These calculated values have been blurred a little, so none is exact

| crystal | system | theory | remark | binding energy for E_F pinned at mid-gap [eV] |
|---|---|---|---|---|
| wurtzite GaN | complex of F at an interstitial site and Mg on the Ga sublattice at nearest-neighbour separation | approximate HSE06 | Mg_Ga–F_i can rearrange into a lower defect; F_i can rearrange into a lower defect | -0.34 |